Rough figures, taken from calculations and perturbed at random.

According to approximate DFT (r2SCAN), the segregation energy relative to bulk germanium for an interstitial O atom at the GaAs-on-Ge(001) interface (impurity sheet density 0.78×10¹⁴ cm⁻²) (remark: a nearly equal site gives another shift) equals -0.1 eV.
As for S in place of As at the interface of Al0.5Ga0.5As on GaAs(001) (1.56×10¹⁴ per cm²), the bulk-to-interface segregation energy ΔE_seg (Al0.5Ga0.5As bulk reference) with approximate hybrid DFT (HSE06) comes out at 0.1 eV.
Using approximate hybrid DFT (HSE06), we find that the bulk-to-interface segregation energy ΔE_seg (Si0.75Ge0.25 bulk reference) for In substituting for Ge or Si at the Si/Si0.75Ge0.25(001) interface (impurity sheet density 1.66×10¹⁴ cm⁻²) (remark: the alloy is an ordered stand-in) is about -0.07 eV.
In the case of Zn in place of Ge or Si at the interface of Ge on Si0.25Ge0.75(001) (1.59×10¹⁴ per cm²) (remark: the alloy is an ordered stand-in), the bulk-to-interface segregation energy ΔE_seg (Si0.25Ge0.75 bulk reference) from approximate DFT (r2SCAN) is about -0.1 eV.
The approximate DFT (r2SCAN) data give the segregation energy relative to bulk silicon for an interstitial O atom at the Si0.5Ge0.5-on-Si(001) interface (impurity sheet density 1.69×10¹⁴ cm⁻²) (remark: the alloy is an ordered stand-in) as about -0.10 eV.
For a substitutional Ga impurity (Ge or Si site) at the Si0.75Ge0.25-on-Si(110) interface (impurity sheet density 0.6×10¹⁴ cm⁻²) (remark: the alloy is an ordered stand-in), the bulk-to-interface segregation energy ΔE_seg (Si0.75Ge0.25 bulk reference) at the approximate DFT (r2SCAN) level of theory is about 0.0 eV.
Applied to a substitutional Zn impurity (Ge or Si site) at the Si0.5Ge0.5-on-Si(111) interface (impurity sheet density 0.65×10¹⁴ cm⁻²) (remark: the alloy is an ordered stand-in), approximate DFT (r2SCAN) gives the segregation energy relative to bulk silicon as about -0.47 eV.
Turning to a substitutional Tl impurity (Ge or Si site) at the Si0.75Ge0.25-on-Si(110) interface (impurity sheet density 1.19×10¹⁴ cm⁻²) (remark: the alloy is an ordered stand-in), the approximate DFT (r2SCAN) segregation energy relative to bulk silicon amounts to about -0.04 eV.
For the bulk-to-interface segregation energy ΔE_seg (Al0.25Ga0.75N bulk reference) of the C-on-N substitutional defect at the interface of Al0.25Ga0.75N on (0001)-oriented GaN (impurity sheet density 2.85×10¹⁴ cm⁻²), approximate DFT (r2SCAN) yields about -0.31 eV.
When the N-on-As substitutional defect at the interface of AlAs on (001)-oriented GaAs (impurity sheet density 0.78×10¹⁴ cm⁻²) is treated with approximate DFT (r2SCAN), the bulk-to-interface segregation energy ΔE_seg (GaAs bulk reference) is -1.23 eV.
The approximate DFT (r2SCAN) number for the segregation energy relative to bulk silicon of Li as an interstitial at the interface of Ge on Si(001) (1.69×10¹⁴ per cm²) is about 0.02 eV.
When N in place of Ge or Si at the interface of Si0.5Ge0.5 on Ge(001) (1.55×10¹⁴ per cm²) (remark: another sort of site lies lower; the alloy is an ordered stand-in) is treated with approximate hybrid DFT (HSE06), the segregation energy relative to bulk germanium is about -0.5 eV.
Estimated segregation energy relative to bulk silicon for zinc occupying Ge or Si lattice sites at the interface of germanium on (110)-oriented silicon (impurity sheet density 0.8×10¹⁴ cm⁻²) (approximate DFT (r2SCAN)): -0.9 eV.
For Cu_i at the Al0.5Ga0.5As/GaAs(001) heterointerface (impurity sheet density 1.56×10¹⁴ cm⁻²), approximate hybrid DFT (HSE06) gives the bulk-to-interface segregation energy ΔE_seg (Al0.5Ga0.5As bulk reference) as 0.05 eV.
As for Li_i at the Ge/Si(001) heterointerface (impurity sheet density 1.69×10¹⁴ cm⁻²), the segregation energy relative to bulk germanium with approximate DFT (r2SCAN) comes out at -0.15 eV.
[approximate hybrid DFT (HSE06)] The bulk-to-interface segregation energy ΔE_seg (In0.5Al0.5As bulk reference) for Sn replacing Al, Ga or In at the interface of In0.5Al0.5As grown on (001) In0.5Ga0.5As (impurity sheet density 1.44×10¹⁴ cm⁻²) is about -0.1 eV.
With exchange and correlation described by approximate hybrid DFT (HSE06), the bulk-to-interface segregation energy ΔE_seg (GaAs bulk reference) for F_i at the Al0.5Ga0.5As/GaAs(001) heterointerface (impurity sheet density 1.56×10¹⁴ cm⁻²) is -0.85 eV.
